Estimates, from a fitted model

For each compound: ML-estimated elastic constant C12 [gigapascals]; ML-estimated formation energy [eV atom⁻¹]; ML-estimated polycrystalline bulk modulus [GPa]; ML-estimated atomic volume [Å³/atom]; ML-estimated Debye temperature [K]
CsSrMg2F7: 32.1, -3.8, 54, 15.03, 366
Im-3m fluorine: 3.38, -0.18, 3.9, 15.47, 157
aluminum monoselenide: 28.4, -1.0, 30, 24.3, 243
Ce0.95Eu0.05: 15.1, -0.07, 20, 34.1, 132
Co0.95Zn0.05N: 161, 0.03, 210, 9.64, 450
Mg13Ba: 19.1, -0.04, 32, 26.1, 347
SnIr5: 231, -0.05, 290, 15.10, 293
Ce0.9Nd0.1O1.85: 111, -3.8, 190, 13.69, 444
BaTiCl6: 16.0, -2.2, 23, 26.2, 208
SnB3F11: 12.2, -2.8, 15, 13.22, 230
Sn0.1991Ge0.7965Te: 18.3, -0.23, 34, 28.3, 195
GaNi2Pd: 144, -0.35, 170, 12.56, 345
YZn0.98P0.02: 47.1, -0.48, 65, 22.7, 305
Cd2Sn: 36.7, -0.01, 46, 25.5, 176
P-31c ScCrTeO6: 142, -2.3, 180, 11.17, 585
Ga3As2P5: 41.7, -0.29, 68, 19.60, 346